Machine-learning estimates, not calculations

Formula	Space group	System	Functional	Remark	Result
β-Ga2O3	-	Ge_Ga-Cr_i pair	ML-predicted HSE06	shallow levels aren't counted	ε(+4/+3) above the valence band maximum 1.02 eV
rutile TiO2	P42/mnm	extra O atom between lattice sites adjacent to substitutional Zr on the Ti site	surrogate HSE06	-	binding energy (positive if they attract) (Zr_Ti(0) + O_i(0) → Zr_Ti–O_i(0)) 0.04 eV
GaN	P63mc	P on the N site paired with a N vacancy [+3], wurtzite	estimated r2SCAN	-	migration barrier 3 eV
cubic Y2O3	-	C at a site normally held by O as a nearest neighbour of Ca on the Y sublattice	ML-HSE06	shallow levels aren't counted	transition level above valence band (0/-1) 3.61 eV